Estimates, from a fitted model

# ML-estimated band-gap energy [electron volts]; ML-estimated room-temperature thermal conductivity [W/(cm K)]
BiRbTe2 | 0.58 0.0068
RbZn2BCl0.25Br1.75O3 | 5.92 0.0173
InCu2BiSe4 | 0.92 0.0102
SmKSb2S6 | 1.68 0.0076
GaP0.2Sb0.8 | 0.87 0.073
Ta2FeSr3O9 | 2.07 0.0201
CdNiSiS4 | 2.00 0.0166
SnSbTe3 | 0.40 0.0051
EuCe2O4 | 2.16 0.0240
ErYS3 | 2.42 0.0159
V2NbK3O9 | 3.01 0.0176
Zr0.925Al0.075O2 | 5.50 0.0467
MgGe2PdO6 | 2.45 0.065
K3In3As4 | 0.82 0.0209
MgZn4Te5 (space group I-4, no. 82) | 2.41 0.0424
AlTl0.9Ag0.1O2 | 3.48 0.0224
YSbSSeO | 0.97 0.0155
LuDy2LiSe3O8 | 3.99 0.0160
Li2Hf0.9Zr0.1TeO6 | 4.08 0.0385
PdTa2F12 | 3.11 0.0167
Er0.2Al0.8O | 2.84 0.176
NiLi2As2 | 0.42 0.065
AgFeS4P | 1.83 0.0124
LuAs0.03P0.97O4 | 8.31 0.084